Estimated by a model fitted to DFT

Formula	Space group	Case	Theory	Result
Ga2O3	C2/m	Se migration by the vacancy mechanism, β-phase, on O's site, paired with a vacancy of O, charge +2	estimated DFT-r2SCAN	migration barrier 2.44 eV
bulk 2H-WSe$_{2}$	P6$_{3}$/mmc, hexagonal	migration of the gold interstitial, singly positive	ML-predicted DFT-r2SCAN	migration barrier 0.86 eV
tungstenite (WS$_{2}$)	P6$_{3}$/mmc, hexagonal	Mg$_{\mathrm{W}}$-v$_{\mathrm{S}}$ pair	ML-estimated DFT-HSE06	binding energy E$_{b}$ (neutral pair from neutral constituents, positive if bound) 1.5 eV
Si	-	Te$_{\mathrm{Si}}$-Na$_{\mathrm{i}}$ pair	ML-estimated DFT-HSE06	binding energy E$_{b}$ (Te$_{\mathrm{Si}}^{2+}$ + Na$_{\mathrm{i}}^{+}$ ⇌ (Te$_{\mathrm{Si}}$-Na$_{\mathrm{i}}$)$^{3+}$, positive if bound) -0.74 eV